a-HfSiO$_{4}$ with a Nb$_{3}$Ta metal gate | ML-r²SCAN (remark: a learned potential made the glass; this method failed a lab check) | effective work function 4.1 eV
a-HfO$_{2}$ with a crystalline SnRu metal gate | ML-r²SCAN (remark: a learned potential made the glass; this method failed a lab check) | effective work function 4.5 eV
a-HfO$_{2}$ with a crystalline Ag$_{3}$Ta metal gate, with 4.5 interfacial O atoms per nm² | ML-r²SCAN (remark: a learned potential made the glass; this method failed a lab check) | effective work function 4.5 eV
a-HfSiO$_{4}$ with a crystalline IrRu metal gate, with 2 interfacial O atoms per nm² | ML-r²SCAN (remark: a learned potential made the glass; this method failed a lab check) | effective work function 5.4 eV
a-ZrO$_{2}$ with a crystalline Zr$_{3}$Mg metal gate | ML-r²SCAN (remark: a learned potential made the glass; this method failed a lab check) | effective work function 3.6 eV
a-Al$_{2}$O$_{3}$ with a RuMo metal gate | ML-r²SCAN (remark: a learned potential made the glass; this method failed a lab check) | effective work function 4.2 eV
a-HfSiO$_{4}$ with a Ga$_{3}$Mo metal gate | ML-r²SCAN (remark: a learned potential made the glass; this method failed a lab check) | effective work function 4.2 eV
BaY on amorphous SiO2 | ML-r²SCAN (remark: a learned potential made the glass; this method failed a lab check) | effective work function 2.8 eV
a-ZrO$_{2}$ with a MnIr metal gate | ML-r²SCAN (remark: a learned potential made the glass; this method failed a lab check) | effective work function 4.6 eV
CoLu on amorphous HfO2 | ML-r²SCAN (remark: a learned potential made the glass; this method failed a lab check) | effective work function 3.4 eV
a-Al$_{2}$O$_{3}$ with a largely disordered W$_{3}$La metal gate | ML-r²SCAN (remark: a learned potential made the glass; this method failed a lab check) | effective work function 3.4 eV
Ti3Pt on amorphous SiO2 | ML-r²SCAN (remark: a learned potential made the glass; this method failed a lab check) | effective work function 3.8 eV